Estimates, from a fitted model

# ML-estimated θ_D [kelvins]; ML-estimated linear thermal expansion coefficient [10⁻⁶/K]; ML-estimated highest phonon frequency [cm-1]; ML-estimated Young's modulus [GPa]
AgSi, 310 14.6 367 103
Co1.81Fe0.19CrGa, 400 12.6 277 198
Ca2IrS4, 280 10.9 384 71
Ba0.36K0.64Fe2As2 (I4/mmm, #139), 270 20.2 285 77
YMn2O7, 410 8.7 898 94
YNi0.4Ta0.6Ge, 310 10.6 242 158
Ce5P3S6O7, 330 10.7 792 99
Na2Ni3Pt3, 270 13.4 282 145
Sn4Rh, 250 14.9 185 104
CaNi2Sb2, 250 16.2 234 76
HfPd2Au, 260 11.3 171 182
TiCdNi2Sb2, 300 12.1 258 121
OsReSi, 410 6.6 417 419
PrBe5Pd, 480 11.2 630 158
MnHfInSi, 300 12.4 347 156
Ag3NbTe4, 140 15.5 233 28.4